Estimates from a network trained on simulations (not calculations).

formula & space group & theory & plasma frequency [eV] \\
\hline
Ir6Ni5Cr & C2/m, monoclinic & ML-DFT-r2SCAN & 4.5 \\
IrCu2S4 & Imma, orthorhombic & ML-DFT-r2SCAN & 2.2 \\
Zr3Ni6Si2 & Im-3m & ML-DFT-r2SCAN & 2.1 \\
Pd20Ti2Sc & Fd-3m, cubic & ML-DFT-r2SCAN & 3.6 \\
Zr3Hf3H4Se2S2 & R-3m, rhombohedral & ML-r2SCAN+rVV10 & 2.7 \\
SnRh8 & I4/mmm, tetragonal & ML-DFT-r2SCAN & 4.6 \\
Zn5Ag3Sr2 & Ibam, orthorhombic & ML-DFT-r2SCAN & 4.4 \\
GaAg4 & I4/mmm, tetragonal & ML-DFT-r2SCAN & 7.9 \\
BiCu6O8Br & Fm-3m & ML-DFT-r2SCAN & 1.1 \\
zirconium trialuminide & P42/mnm, tetragonal & ML-DFT-r2SCAN & 4.1 \\
Y5ZrGa3Ir3 & Cmmm & ML-DFT-r2SCAN & 2.9 \\
Zn3GaAu6 & P21/m, monoclinic & ML-DFT-r2SCAN & 6.5 \\
Ga8Ni3Pt2 & Cmmm, orthorhombic & ML-DFT-r2SCAN & 6.1 \\
Zn4Co2Ho3 & C2/m, monoclinic & ML-DFT-r2SCAN & 2.6 \\
Ag2Ga3Mg14Y13 & Cm, monoclinic & ML-DFT-r2SCAN & 1.9 \\
PtSc2Sr3 & P4/mmm, tetragonal & ML-DFT-r2SCAN & 2.2 \\